Machine-learning estimates, not calculations

ML-estimated r²SCAN+rVV10 gives Na(110) on PbSe(100) (remark: this method failed a lab check: work of separation) a W_sep of 0.63 J/m^2.
ML-estimated r²SCAN+rVV10 gives BaSe3(001) on rhombohedral LaAlO3(01-12) a W_sep of 0.49 J/m^2.
ML-estimated r²SCAN+rVV10 gives Fm-3m Pt(100) on Fm-3m ScS(100) a W_sep of 3.37 J/m^2.
ML-estimated r²SCAN+rVV10 gives Pnma SrIn2O4(001) on Pm-3m CsPbF3(100) a W_sep of 1.02 J/m^2.
ML-estimated r²SCAN+rVV10 gives BeTe(110) on Bi2O2Te(103) a W_sep of 0.66 J/m^2.
ML-estimated r²SCAN+rVV10 predicts that SrWO4(001) on BaSb2O6(10-11) has a W_sep of 1 J/m^2.
ML-estimated r²SCAN+rVV10 predicts that PrB6(111) on Yb(111) has a W_sep of 1.96 J/m^2.
ML-estimated r²SCAN+rVV10 predicts that Tm(10-11) on Be(0001) has a W_sep of 3.07 J/m^2.